Rough figures, taken from calculations and perturbed at random

approximate HSE06 gives the Ca_Al-Hf_Al complex in 2H-AlN a binding energy with the Fermi level at the conduction band's bottom of 0.34 eV.

approximate HSE06 gives P on Si's site next to interstitial C in diamond cubic Si a fixed-charge binding energy (q = -1) of 1.8 eV.

approximate HSE06 gives the Sn_Si-H_i pair in α-quartz SiO2 a stabilization energy of the pair in Sn_Si(0) + H_i(0) → Sn_Si–H_i(0) of 1.87 eV.

approximate HSE06 gives a vacant Ca site next to a Ca vacancy in fluorite CaF2 (remark: v_Ca–v_Ca(-4) may not be converged) a binding energy (Fermi level at mid-gap) of -2.04 eV.

approximate HSE06 gives Nb on Zr's site next to Sc on Zr's site in monoclinic ZrO2 a binding energy with pair and constituents neutral of 3.11 eV.

approximate HSE06 gives a nearest-neighbor pair of substitutional N on the O sublattice and a N_O substitution in quartz-type GeO2 (remark: the host may rearrange around N_O–N_O(+2); the host may rearrange around N_O(+2)) a Fermi-level-dependent binding energy at the host's own trapped hole's level of 0.86 eV.

approximate HSE06 predicts that the first-neighbour pair formed by the As-on-Si substitution and one H atom in an interstitial position in 4H-SiC has a binding energy (positive if they attract) (As_Si(+1) + H_i(+1) → As_Si–H_i(+2)) of -0.09 eV.

approximate HSE06 predicts that Sc at a Hf site next to Ti replacing a Hf atom in Hf0.5Zr0.5O2 in hafnia's polar orthorhombic form, with Hf and Zr in alternate (001) planes has a binding energy (positive if they attract) (Fermi level at the conduction band's bottom) of -0.58 eV.

approximate HSE06 predicts that the nearest-neighbour configuration of N substituting for O and Cu at an interstitial site in monoclinic HfO2 has a fixed-charge binding energy for N_O(-1) + Cu_i(+1) → N_O–Cu_i(0) of 1.07 eV.

approximate HSE06 predicts that a nearest-neighbor pair of a missing arsenic atom and silicon substituting for arsenic in cubic BAs [F-43m] (remark: Si_As–v_As(0) can rearrange into a lower defect; v_As(+1) can rearrange into a lower defect) has a fixed-charge binding energy (q = 0) of 0.65 eV.

approximate HSE06 predicts that As on C's site next to interstitial C in diamond has a binding energy for As_C(+1) + C_i(0) → As_C–C_i(+1) of 1.54 eV.

approximate HSE06 predicts that the 1NN complex of one W atom in place of a host In atom with the Zn-on-Ga substitution in InGaZnO4 [P2/m] (an ordered alloy) has a neutral-state association energy of 2.38 eV.

approximate HSE06 predicts that the 1NN complex of H at an interstitial site with a single Ge atom replacing Al in α-Al2O3 has a complex binding energy, Ge_Al(-1) + H_i(-1) → Ge_Al–H_i(-2) of 0.46 eV.

approximate HSE06 gives a complex of N on the S sublattice and interstitial H at nearest-neighbour separation in bulk 2H-MoS2 an equilibrium binding energy at mid-gap of 2.87 eV.

approximate HSE06 predicts that the P-on-Ge substitution paired with the H interstitial at nearest-neighbour distance in germanium has a binding energy at E_F = the conduction band's bottom of 1.24 eV.

approximate HSE06 predicts that the C_N-C_N complex in BN [F-43m] has an energy released by the reaction C_N(-1) + C_N(-1) → C_N–C_N(-2) of -0.5 eV.